# Machine-learning estimates for real and hypothetical materials (not first-principles results)

formula; space group; method; refractive index
Cd2MnNbO6; #11; ML-r2SCAN+U and HSE06; 2.32
Ba5In3I6F7; #129; ML-r2SCAN; 2.03
BaCTeO6; #149; ML-r2SCAN; 1.75
ScMoO4; #65; ML-r2SCAN+U and HSE06; 2.33
Zn4Ta2O9; #2; ML-HSE06; 2.01
BaCdCu2SnTe4; #8; ML-r2SCAN, of the electrons alone, at long wavelengths; 3.51
Ba3In2O6; #26; ML-HSE06; 1.99
DyFe3Cl3O4F; C2/c; ML-r2SCAN+U and HSE06; 1.99
CsLi3ZnAu2O6; P-3m1; ML-HSE06; 1.98
NdDy3Se6; #11; ML-r2SCAN; 2.71
Ba4SbAsO; I4mm; ML-HSE06; 2.70
AlSi3N5; #173; ML-r2SCAN, of the electrons alone, at long wavelengths; 2.02
BaGa2O4; #148; ML-r2SCAN, of the electrons alone, at long wavelengths; 1.77
Na2Sr2HPbF9; #14; ML-r2SCAN; 1.504
MgAl2TeSe3; #1; ML-HSE06; 2.31
Mg3V4O13; #15; ML-HSE06; 1.88
K3Sb; #225; ML-r2SCAN and r2SCAN+rVV10; 2.48
SrPdF4; P6mm; ML-HSE06; 1.577
MgLa2Sc2O7; P42/mnm; ML-r2SCAN; 2.08
K4SnSe4; #62; ML-r2SCAN and HSE06; 1.94
La2In2GeS8; #36; ML-r2SCAN; 2.53
K2Mn3Cr3SnO14; #2; ML-HSE06, of the electrons alone, at long wavelengths; 2.10
Ag3NbSe4; #215; ML-r2SCAN and r2SCAN+rVV10; 2.35
Sr6CoN5; Cm; ML-r2SCAN and HSE06; 2.34